* monoclinic ZnCa₆Te₂O₁₂ (#12): ML-r2SCAN (remark: without LO-TO splitting) highest zone-center phonon 716 cm⁻¹
* MoS₂ monolayer supported on Pd (100): ML-r2SCAN+rVV10 unrelaxed work of separation 1.66 J/m²
* a-As₃₆Ge₂₁Sn₉Te₃₄: ML-r2SCAN with HSE06's shift (remark: a learned potential made the glass; this method failed a lab check) predicted Tauc gap 0.43 eV
* rhombohedral InScO₃ (#148), Mg_In: ML-HSE06 (remark: further charges may be stable) transition level above valence band (0/-1) 0.62 eV
* junction between Hg₀.₀₆₂₅Cd₀.₉₃₇₅S₀.₂₅Se₀.₇₅ and HgₓCd₁₋ₓTe (x = 0.625), pseudomorphic on ZnTe(001): ML-HSE06 + spin-orbit coupling (remark: this method failed a lab check) electron barrier from the first layer into the second -0.02 eV
* triclinic V₉O₂₂ (#1): ML-r2SCAN+U hole mass 12.2 m_e
* orthorhombic IrThHf (#62): ML-r2SCAN predicted band gap 0.00 eV
* HfSe₂ monolayer supported on Ir (100): ML-r2SCAN+rVV10 unrelaxed work of separation 1.54 J/m²
* a-DyYO₃/Si gate stack: ML-r2SCAN with hybrid band edges (remark: a learned potential made the glass; this method failed a lab check; 4f levels left out) electron barrier 1.56 eV
* Pnma TiSi(001) on Fd-3m C(111): ML-r2SCAN+rVV10 with HSE06 band edges (remark: this method failed a lab check) electron barrier 4.15 eV
* a-Ga₇S₇₂Sb₁₂Se₉: an ML model of a learned potential density 3.06 g/cm³
* orthorhombic Au₄Cu₉Zn₄Mg₅ (#44): ML-r2SCAN predicted band gap 0.00 eV